Surrogate-model predictions

estimated DFT-r2SCAN predicts that N$_{\mathrm{i}}$ migration in 4H-silicon carbide (+1 charge state) has a migration barrier of 2.52 eV.

ML-predicted DFT-HSE06 gives Ta$_{\mathrm{i}}$ migration in germanium (Ge) (+3 charge state) a migration barrier of 1.52 eV.